Predictions of a model fitted to DFT for real and hypothetical materials:

With ML-r2SCAN and r2SCAN+rVV10, we obtain for ordered Ba<sub>0.5</sub>Ca<sub>0.5</sub>S in I4<sub>1</sub>/amd a static permittivity of 13.7.

Calculations on RaHf(BO3)2 in R-3c with ML-r²SCAN yield a static permittivity of 12.6.

Calculations on NbFeBa<sub>2</sub>O<sub>6</sub> in Fm-3m with ML-r²SCAN yield a static permittivity of 64.9.

Calculations on MoTh<sub>3</sub>N<sub>6</sub> in Cmc2<sub>1</sub> with ML-r²SCAN yield a static permittivity of 23.8.

Calculations on BiNi<sub>3</sub>Sr<sub>3</sub>Rb<sub>6</sub>I<sub>9</sub>Br<sub>10</sub> in P2<sub>1</sub>/m with ML-r2SCAN+rVV10 yield a static permittivity of 8.4.

Calculations on Sc<sub>12</sub>SrO<sub>19</sub> in P6<sub>3</sub>mc with ML-r²SCAN yield a static permittivity of 23.9.

With ML-r²SCAN, we obtain for AcCeN<sub>2</sub>I in P2<sub>1</sub>/m a static permittivity of 21.2.

Calculations on FeCaSb<sub>4</sub>O<sub>12</sub> in P-1 with ML-r2SCAN+U and HSE06 yield a static permittivity of 11.6.

With ML-r²SCAN, we obtain for C<sub>14</sub>H<sub>16</sub>N<sub>4</sub>O<sub>3</sub> in P-1 a static permittivity of 4.15.

With ML-r2SCANh, we obtain for ReNaO<sub>4</sub> in P-1 a static permittivity of 5.03.

Calculations on ordered Sr<sub>0.875</sub>Ca<sub>0.125</sub>C<sub>2</sub> in C2/c with ML-r²SCAN yield a static permittivity of 12.9.

Calculations on Re<sub>2</sub>MgSr<sub>2</sub>Ba<sub>2</sub>O<sub>12</sub> in P2<sub>1</sub>/c with ML-r²SCAN yield a static permittivity of 22.6.

With ML-HSE, we obtain for Ga<sub>4</sub>La<sub>2</sub>O<sub>9</sub> in P-31m a static permittivity of 22.3.

Calculations on MnKAsO<sub>4</sub> in P-1 with ML-r2SCAN+U and HSE06 yield a static permittivity of 7.6.

Calculations on GaNaO<sub>2</sub> in R-3m with ML-HSE yield a static permittivity of 10.4.

With ML-r2SCAN and r2SCAN+rVV10, we obtain for orthorhombic FrRb$_3$I$_4$ in Cmmm a static permittivity of 5.08.

Calculations on CdNaPS<sub>4</sub> in I-4 with ML-r2SCAN and r2SCAN+rVV10 yield a static permittivity of 8.0.

With ML-r²SCAN, we obtain for Ca<sub>2</sub>Si<sub>7</sub>O<sub>16</sub> in R-3 a static permittivity of 9.3.

Calculations on SnSc<sub>2</sub>S<sub>4</sub> in Pnma with ML-r²SCAN yield a static permittivity of 54.4.

Calculations on La2Zr2O7 in C2/m with ML-r²SCAN yield a static permittivity of 11.9.

Calculations on Ga<sub>2</sub>ThLa<sub>4</sub>Ba<sub>2</sub>Se<sub>13</sub> in P-1 with ML-r2SCAN+rVV10 yield a static permittivity of 16.1.

Calculations on NpFr<sub>3</sub>F<sub>7</sub> in Cm with ML-PBEsol+U yield a static permittivity of 8.6.

Calculations on Cs2Hg2CdSe3S in P321 with ML-r²SCAN yield a static permittivity of 10.6.

With ML-r2SCAN and r2SCAN+rVV10, we obtain for ScTlTe<sub>2</sub> in R-3m a static permittivity of 25.0.